compound  functional  electron barrier [eV]
interface between Pb(001) and diamond-structured C(111)  ML-r²SCAN+rVV10 with HSE06 band edges  3.78
interface between La(001) and NaCl(110)  ML-r²SCAN+rVV10 with HSE06 band edges  1.18
Mg(0001) on LiAlO2(100) (γ-LiAlO2 structure)  ML-r²SCAN+rVV10 with HSE06 band edges  1.72
interface between K(110) and β-gallia-structured Al2O3(100)  ML-r²SCAN+rVV10 with HSE06 band edges  0.93